compound  theory  remark  electron barrier from the first layer into the second [eV]
Ga0.375In0.625As/GaSb0.5625As0.4375 heterojunction, (001) orientation, at the in-plane lattice constant of In0.9375Ga0.0625P  ML-HSE06+SOC  this method failed a lab check  0.6
germanium/In0.125Ga0.875As0.875P0.125 heterojunction, (110) orientation, at the in-plane lattice constant of In0.25Ga0.75As  ML-HSE06+SOC  this method failed a lab check  0.0
gallium antimonide/Hg0.1875Mg0.8125S0.4375Te0.5625 heterojunction, (001) orientation, at the in-plane lattice constant of InAs0.3125Sb0.6875  ML-HSE06+SOC  this method failed a lab check  0.3
ZnTe0.75Se0.25/Al0.75In0.25As heterojunction, (001) orientation, at the in-plane lattice constant of GaAs  ML-HSE06+SOC  this method failed a lab check  -0.3
In0.3125Ga0.6875P/AlAs on GaAs(110)  ML-HSE06+SOC  this method failed a lab check  -0.1
In0.625Ga0.375As0.5625P0.4375/In0.5625Al0.4375P on GaAs(110)  ML-HSE06+SOC  this method failed a lab check  0.3
MgSe0.5S0.5/In0.0625Al0.8125Ga0.125P heterojunction, (001) orientation, at the in-plane lattice constant of GaAs  ML-HSE06+SOC  this method failed a lab check  -0.5
AlAs0.5P0.5/In0.3125Ga0.6875P on AlP(001)  ML-HSE06+SOC  this method failed a lab check  0.5
indium arsenide/cadmium selenide heterojunction, (001) orientation, at the in-plane lattice constant of InP  ML-HSE06+SOC  this method failed a lab check  0.2
germanium/Al0.75In0.25P heterojunction, (001) orientation, at the in-plane lattice constant of AlP0.5Sb0.5  ML-HSE06+SOC  this method failed a lab check  0.1
In0.125Al0.0625Ga0.8125As/Al0.5625Ga0.4375As0.4375Sb0.5625 heterojunction, (001) orientation, at the in-plane lattice constant of GaAs0.25Sb0.75  ML-HSE06+SOC  this method failed a lab check  0.9
AlP0.6875As0.3125/GaSb0.75As0.25 heterojunction, (001) orientation, at the in-plane lattice constant of GaAs  ML-HSE06+SOC  this method failed a lab check  0.4
Ga0.25Al0.75As/Al0.875In0.125As heterojunction, (001) orientation, at the in-plane lattice constant of In0.25Al0.75As  ML-HSE06+SOC  this method failed a lab check  0.0
germanium/Al0.5In0.5P heterojunction, (001) orientation, at the in-plane lattice constant of GaAs  ML-HSE06+SOC  this method failed a lab check  0.1
aluminum arsenide/Ga0.25In0.75As heterojunction, (001) orientation, at the in-plane lattice constant of AlAs  ML-HSE06+SOC  this method failed a lab check  -0.7
indium arsenide/GaSb0.8125As0.1875 heterojunction, (001) orientation, at the in-plane lattice constant of Al0.1875Ga0.8125Sb  ML-HSE06+SOC  this method failed a lab check  0.6
Ga0.9375Al0.0625Sb/indium phosphide heterojunction, (110) orientation, at the in-plane lattice constant of GaSb  ML-HSE06+SOC  this method failed a lab check  -0.7
AlP0.5As0.5/Al0.9375In0.0625P heterojunction, (001) orientation, at the in-plane lattice constant of In0.25Al0.75P  ML-HSE06+SOC  this method failed a lab check  -0.1
In0.25Al0.4375Ga0.3125As0.5P0.5/GaP0.125As0.875 heterojunction, (110) orientation, at the in-plane lattice constant of Ge  ML-HSE06+SOC  this method failed a lab check  -0.2
gallium phosphide/zinc selenide heterojunction, (110) orientation, at the in-plane lattice constant of GaSb  ML-HSE06+SOC  this method failed a lab check  0.2
In0.6875Al0.3125As0.5625Sb0.4375/Ga0.9375Al0.0625Sb heterojunction, (001) orientation, at the in-plane lattice constant of InP  ML-HSE06+SOC  this method failed a lab check  0.4
Hg0.4375Mg0.5625Se/In0.125Al0.125Ga0.75Sb on GaSb(001)  ML-HSE06+SOC  this method failed a lab check  0.6
Ge0.53125Si0.46875/germanium heterojunction, (110) orientation, at the in-plane lattice constant of Si0.95Ge0.05  ML-HSE06+SOC  this method failed a lab check  0.0
MgS0.875Se0.125/GaAs0.0625Sb0.9375 on InP(001)  ML-HSE06+SOC  this method failed a lab check  -0.3